| formula | space group | system | method | remark | result |
|---|---|---|---|---|---|
| As₂MnSn₂ | P3̄m1 | - | ML-DFT (r2SCAN) | - | predicted band-gap energy 0.00 eV |
| amorphous Ti39Ge37Nb24 oxide | - | - | ML-r2SCAN+rVV10 | a learned potential made the glass | mass density 3.99 g cm⁻³ |
| amorphous Ti54Mg33Al13 oxide | - | - | ML-DFT (r2SCAN) | a learned potential made the glass | zero-frequency dielectric constant 19.4 |
| a-Ga₁₄Ge₂₀Si₃₁Te₃₅ | - | - | ML-r2SCAN with HSE06's shift | a learned potential made the glass; this method failed a lab check | predicted optical band gap (Tauc) 0.71 eV |
| amorphous 32.5Ta₂O₅·38.4HfO₂·29.1ZrO₂ | - | - | ML-r2SCAN+rVV10 | a learned potential made the glass | formation energy E_f -3.35 eV per atom |
| AsFe₃P₇RhSi₉ | P1 | - | ML-DFT (r2SCAN) | - | optical dielectric constant 18.7 |
| N₂WY | P1̄ | (010) facet | ML-DFT (r2SCAN) | - | γ_surf 1.46 J m⁻² |
| CuInS₄Zn₂ | I4̄2m | copper vacancy (V_Cu), in the growth environment that most promotes this defect | ML-r2SCAN with HSE06 band edges | further charges may be stable | defect formation energy with EF halfway between the VBM and CBM 0.13 eV |
| Ba₃In₄O₉ | R32 | neutral indium vacancy (V_In), indium chemical potential at its upper limit | ML-DFT (r2SCAN) | - | formation energy E_f 7.11 eV |
| RbLuV4CuO13 | P-1 | - | ML-r2SCAN+U | - | bulk modulus 53 GPa |
| As₂Ba₂Ca | P3̄m1 | for T = 300 K | ML-r2SCAN+rVV10 | - | κ_lat without phonon-isotope scattering 1.17 W/m-K |
| AlAsSb (Sb content 93.75%)–InAlAs (In content 50%) heterointerface, pseudomorphic on GaAs(001) | - | - | ML-HSE06 with spin–orbit coupling | this method failed a lab check | conduction-band offset (In₀.₅Al₀.₅As minus AlAs₀.₀₆₂₅Sb₀.₉₃₇₅) 0.11 eV |
| Bi₆CrO₁₂ | R3̄ | - | ML-DFT (r2SCAN) | - | formation enthalpy -1.32 eV per atom |
| O₇V₂Zn₂ | C2/c | fluorine-on-oxygen substitution (F_O) | ML-hybrid DFT (HSE06) | further charges may be stable | ε(0/-) − Ev 3.78 eV |
| MnRh₃ | P4/mmm | - | ML-DFT (r2SCAN) | - | formation enthalpy -0.19 eV per atom |
| Ba₄CsFe₂O₁₂Sc₃ | Amm2 | (111) facet, from the bulk band edges | ML-hybrid DFT (HSE06) | - | ionization potential 4.51 eV |
| BeO₄Zn₃ | R3m | - | ML-B3LYP | - | total (electronic + ionic) dielectric constant 8.5 |
| Al₂Au₁₀Ca | Fmmm | (010) facet | ML-DFT (r2SCAN) | - | γ_surf 0.88 J m⁻² |
| Sb (0001) deposited on BeO (101̄0) (wurtzite structure) | - | - | ML-r2SCAN+rVV10 with HSE06 band edges | - | electron injection barrier 5.54 eV |
| Ca₂Ce₃SrTi₃ | Imm2 | - | ML-hybrid DFT (HSE06) | - | predicted band-gap energy 0.00 eV |
| interface between Y₅Sn₃ and GaN (0001̄) | - | - | ML-DFT (r2SCAN) | - | specific interfacial energy 0.63 J m⁻² |
| ReZr on amorphous ZrO2 | - | - | ML-DFT (r2SCAN) | a learned potential made the glass; this method failed a lab check | effective metal work function 3.71 eV |
| Sr2NiMoO6 | I4/m | (001) surface | ML-DFT (r2SCAN) | - | γ_surf 1.24 J m⁻² |
| AgIn₂LiSe₆Sr₂ | R3m | - | ML-r2SCAN+rVV10 | - | formation enthalpy -1.23 eV per atom |
| CoIr₄ | R3̄m | - | ML-DFT (r2SCAN) | - | G-modulus 201 GPa |
| Gd₇NbO₃₂PdZr₇ | Pmn2₁ | - | ML-DFT (r2SCAN) | - | optical dielectric constant 5.22 |
| Gd₂O₅Si | Pba2 | - | ML-DFT (r2SCAN) | - | G-modulus 61 GPa |
| amorphous 45.5La₂O₃·50.7ZrO₂·3.7Y₂O₃ | - | - | ML-r2SCAN+rVV10 | a learned potential made the glass | mass density 5.94 g cm⁻³ |
| GeHf₄N₃ | P6₃/mmc | neutral germanium vacancy (V_Ge), germanium chemical potential at its upper limit | ML-DFT (r2SCAN) | - | formation energy E_f 1.25 eV |
| ZrCrSi | Pnma | Cr and Zr on each other's sites, charge: 0 | ML-DFT (r2SCAN) | - | antisite pair formation energy (nearby sites) 1.97 eV |
| In₀.₁₈₇₅Al₀.₈₁₂₅As₀.₇₅P₀.₂₅–GaAsSb (Sb content 18.75%) heterointerface, pseudomorphic on GaAs(001) | - | - | ML-HSE06 with spin–orbit coupling | this method failed a lab check | valence-band offset (In₀.₁₈₇₅Al₀.₈₁₂₅As₀.₇₅P₀.₂₅ minus GaAs₀.₈₁₂₅Sb₀.₁₈₇₅) -0.83 eV |
| GeO₃Sn | R3̄ | - | ML-r2SCAN+rVV10 | - | predicted band-gap energy 2.36 eV |